{"compound": "bilayer of ReO3F", "method": "ML-r2SCAN+rVV10", "remark": "this method failed a lab check", "interfacial work of separation [J m-2]": 0.289}
{"compound": "bilayer LuOI", "method": "ML-r2SCAN+rVV10", "remark": "this method failed a lab check", "interfacial work of separation [J m-2]": 0.265}
{"compound": "bilayer SiAs", "method": "ML-r2SCAN+rVV10", "remark": "this method failed a lab check", "interfacial work of separation [J m-2]": 0.257}
{"compound": "bilayer of OsCl3", "method": "ML-r2SCAN+rVV10", "remark": "this method failed a lab check", "interfacial work of separation [J m-2]": 0.234}
{"compound": "bilayer of NbOBr2", "method": "ML-r2SCAN+rVV10", "remark": "this method failed a lab check", "interfacial work of separation [J m-2]": 0.226}
{"compound": "bilayer of W3SiTe6", "method": "ML-r2SCAN+rVV10", "remark": "this method failed a lab check", "interfacial work of separation [J m-2]": 0.336}
{"compound": "bilayer of Zr2PTe2", "method": "ML-r2SCAN+rVV10", "remark": "this method failed a lab check", "interfacial work of separation [J m-2]": 0.361}
{"compound": "bilayer of SiCu2Se4", "method": "ML-r2SCAN+rVV10", "remark": "this method failed a lab check", "interfacial work of separation [J m-2]": 0.321}
{"compound": "bilayer of Au2Se", "method": "ML-r2SCAN+rVV10", "remark": "this method failed a lab check", "interfacial work of separation [J m-2]": 0.372}
{"compound": "bilayer of LuOBr", "method": "ML-r2SCAN+rVV10", "remark": "this method failed a lab check", "interfacial work of separation [J m-2]": 0.272}
{"compound": "bilayer of YH3", "method": "ML-r2SCAN+rVV10", "remark": "this method failed a lab check", "interfacial work of separation [J m-2]": 0.388}
{"compound": "bilayer of HfGaTe", "method": "ML-r2SCAN+rVV10", "remark": "this method failed a lab check", "interfacial work of separation [J m-2]": 0.413}